ML estimates for materials that may not exist (not calculations)

## CaFe₂Sb₂(AsO₄)₆ in R3̄, No. 148
ML-hybrid DFT (HSE06) results
electronic dielectric constant: 3.16

## Sr3SiO5 in P-43m
ML-DFT (r2SCAN) results
electronic dielectric constant: 3.07

## CaSi₇N₁₀ in Pc, No. 7
ML-DFT (r2SCAN) results
electronic dielectric constant: 3.96

## K₈Na₄Bi₂Au₄O₁₅ in Pnnm, No. 58
ML-DFT (r2SCAN) results
electronic dielectric constant: 3.61

## LaCrTe2 in P21/m
ML-HSEsol results
electronic dielectric constant: 11.6

## C6H4Br2N2MgSe in C2/c
ML-r2SCAN+rVV10 and HSE06 results
electronic dielectric constant: 3.36

## SrCd₂P₂ in P3̄m1, No. 164
ML-hybrid DFT (HSE06) results
electronic dielectric constant: 9.2

## calcium tungsten oxide (CaWO₄) in I4₁/a, No. 88
ML-PBE0 results
electronic dielectric constant: 3.32

## PbFCl-type CeOBr
ML-DFT (r2SCAN) results
ε_elec from r2SCAN: 4.57

## Ac₄Be₃O₉ in Aem2, No. 39
ML-hybrid DFT (HSE06) results
electronic dielectric constant: 3.76

## Li2Mg2Ge3Te3O3 in Cmm2
ML-DFT (r2SCAN) results
electronic dielectric constant: 10.6

## Hf₂Ni₁₃Mo₆O₃₅ in P4̄, No. 81
ML-hybrid DFT (HSE06) results
electronic dielectric constant: 4.64